* BiNi<sub>9</sub>Si<sub>2</sub> (P4/mmm, tetragonal): ML-r²SCAN interband ε2 (1 eV) 57
* Pt<sub>2</sub>Yb<sub>3</sub> (P4/mbm, tetragonal): ML-r²SCAN longitudinal sound speed 2.91 km/s
* CaTiSb(AsO4)3 (R3c): ML-r²SCAN electron mass (in the ab plane) 7.8 m_e
* AlGe<sub>2</sub>N<sub>3</sub> (Cc, monoclinic): ML-DD-r2SCANH with spin-orbit coupling excess of the least direct gap over the band gap by DD-r2SCANH 0.187 eV
* Al8Fe12CuNi3 (P42/mcm): ML-r²SCAN transverse sound speed 3.12 km/s
* Ce<sub>2</sub>SrBaO<sub>6</sub> (P2<sub>1</sub>/m, monoclinic), calculated at 300 K: ML-r2SCAN+rVV10 isochoric heat capacity 2.18 MJ/(m³ K)
* CdCu<sub>2</sub>SiSe<sub>4</sub> (I-42m, tetragonal): ML-r²SCAN highest polar longitudinal frequency 415 cm-1
* ZrLa<sub>2</sub>Te<sub>4</sub>Se (P2<sub>1</sub>, monoclinic): ML-r2SCAN with spin–orbit coupling valence spin splitting coefficient α 0.2726 eV Å